Machine-learning estimates, not calculations

With ML-estimated HSE06, we obtain for the Cl_F–F_i pair in fluorite CaF2 (remark: shallow levels aren't counted) an acceptor ionization energy (-/0) of 2.9 eV. With estimated HSE06, we obtain for the B_Ga–Ba_Ga pair in zinc-blende GaAs [F-43m] a binding energy of the complex for (B_Ga-Ba_Ga) (q = +1) formed from B_Ga (q = 0) + Ba_Ga (q = +1) (isolated defects minus complex) of 0.54 eV.